interface of InₓGa₁₋ₓP (x = 0.4375) with InₓAl₁₋ₓAs (x = 0.5) on a (001) In₀.₂₅Al₀.₇₅Sb substrate / ML-HSE06 with spin–orbit coupling (remark: this method failed a lab check) / barrier height for electrons going from In₀.₄₃₇₅Ga₀.₅₆₂₅P to In₀.₅Al₀.₅As: 0.22 eV
interface of Hg₀.₁₂₅Cd₀.₃₁₂₅Mg₀.₅₆₂₅S₀.₇₅Te₀.₂₅ with InP on a (001) InP substrate / ML-HSE06 with spin–orbit coupling (remark: this method failed a lab check) / barrier height for electrons going from Hg₀.₁₂₅Cd₀.₃₁₂₅Mg₀.₅₆₂₅S₀.₇₅Te₀.₂₅ to InP: -0.15 eV
AlAs0.1875Sb0.8125/InP0.875Sb0.125 on In0.4375Ga0.5625Sb(001) / ML-HSE06 with spin–orbit coupling (remark: this method failed a lab check) / barrier height for electrons going from AlAs₀.₁₈₇₅Sb₀.₈₁₂₅ to InP₀.₈₇₅Sb₀.₁₂₅: -0.90 eV
interface of In₀.₃₇₅Ga₀.₆₂₅As₀.₈₁₂₅Sb₀.₁₈₇₅ with InP on a (001) InP substrate / ML-HSE06 with spin–orbit coupling (remark: this method failed a lab check) / barrier height for electrons going from In₀.₃₇₅Ga₀.₆₂₅As₀.₈₁₂₅Sb₀.₁₈₇₅ to InP: 0.24 eV
ZnTe/GaP0.25Sb0.75 on InAs(001) / ML-HSE06 with spin–orbit coupling (remark: this method failed a lab check) / barrier height for electrons going from ZnTe to GaP₀.₂₅Sb₀.₇₅: -0.81 eV
interface of MgS₀.₁₂₅Se₀.₅₆₂₅Te₀.₃₁₂₅ with Zn₀.₁₂₅Cd₀.₈₇₅S₀.₆₂₅Se₀.₃₇₅ on a (001) GaP substrate / ML-HSE06 with spin–orbit coupling (remark: this method failed a lab check) / barrier height for electrons going from MgS₀.₁₂₅Se₀.₅₆₂₅Te₀.₃₁₂₅ to Zn₀.₁₂₅Cd₀.₈₇₅S₀.₆₂₅Se₀.₃₇₅: -0.72 eV
interface of CdTe with Hg₀.₅Mg₀.₅S₀.₁₂₅Se₀.₁₂₅Te₀.₇₅ on a (110) CdTe substrate / ML-HSE06 with spin–orbit coupling (remark: this method failed a lab check) / barrier height for electrons going from CdTe to Hg₀.₅Mg₀.₅S₀.₁₂₅Se₀.₁₂₅Te₀.₇₅: -0.48 eV
Zn0.8125Mg0.1875Se/In0.125Al0.875As0.6875Sb0.3125 on Hg0.6875Zn0.3125Se(001) / ML-HSE06 with spin–orbit coupling (remark: this method failed a lab check) / barrier height for electrons going from Zn₀.₈₁₂₅Mg₀.₁₈₇₅Se to In₀.₁₂₅Al₀.₈₇₅As₀.₆₈₇₅Sb₀.₃₁₂₅: 0.42 eV